{"compound": "Au-Ru compound Au5Ru", "space_group": "P-3m1, no. 164", "system": "(0001) surface plane", "method": "ML-r2SCAN+rVV10", "electron work function [eV]": 5.2}
{"compound": "Ga2AsSc3", "space_group": "P-1, no. 2", "system": "(01-2) surface plane", "method": "ML-RPBE", "electron work function [eV]": 3.8}
{"compound": "zirconium vanadium telluride (ZrVTe4)", "space_group": "C2/m, no. 12", "system": "(100) surface plane", "method": "ML-r2SCAN+rVV10", "electron work function [eV]": 5.3}
{"compound": "iridium indium arsenide (Ir5InAs)", "space_group": "R-3, no. 148", "system": "(11-20) surface plane", "method": "ML-r²SCAN", "electron work function [eV]": 4.8}
{"compound": "Mn-Cr-Bi compound Mn2CrBi", "space_group": "Fm-3m, no. 225", "system": "(211) surface plane", "method": "ML-r²SCAN", "electron work function [eV]": 3.9}
{"compound": "Co4ZnAl6Sc8Zr5", "space_group": "P-6m2, no. 187", "system": "(11-21) surface plane", "method": "ML-PBEsol", "electron work function [eV]": 3.7}
{"compound": "Pd-Au-Co compound PdAu3Co4", "space_group": "P4/mmm, no. 123", "system": "(001) surface plane", "method": "ML-r²SCAN", "electron work function [eV]": 4.9}
{"compound": "NaFe4Pd2", "space_group": "P42/mnm", "system": "(100) surface", "method": "ML-r²SCAN", "electron work function [eV]": 3.2}
{"compound": "Mo-Co-Ga compound Mo7Co4Ga", "space_group": "Cmmm, no. 65", "system": "(311) surface plane", "method": "ML-r²SCAN", "electron work function [eV]": 4.6}
{"compound": "Ge2AsS4O2", "space_group": "I4/mmm, no. 139", "system": "(112) surface plane", "method": "ML-r²SCAN", "electron work function [eV]": 5.4}
{"compound": "Co6OsPt", "space_group": "P-6m2", "system": "(11-24) surface", "method": "ML-r²SCAN", "electron work function [eV]": 4.8}
{"compound": "Ta3Se4S2", "space_group": "C2/m, no. 12", "system": "(20-1) surface plane", "method": "ML-r2SCAN+D4", "electron work function [eV]": 5.3}
{"compound": "niobium molybdenum oxide (NbMo3O11)", "space_group": "P21/m, no. 11", "system": "(103) surface plane", "method": "ML-r²SCAN", "electron work function [eV]": 5.9}
{"compound": "Y15Nb3Ag3P", "space_group": "P4/n", "system": "(100) surface", "method": "ML-r2SCAN+rVV10", "electron work function [eV]": 3.1}
{"compound": "platinum gold germanide (PtAuGe)", "space_group": "P63mc, no. 186", "system": "(10-10) surface plane", "method": "ML-r²SCAN", "electron work function [eV]": 4.9}
{"compound": "gallium vanadium oxide (Ga2VO4)", "space_group": "P-6m2, no. 187", "system": "(11-20) surface plane", "method": "ML-r²SCAN", "electron work function [eV]": 4.1}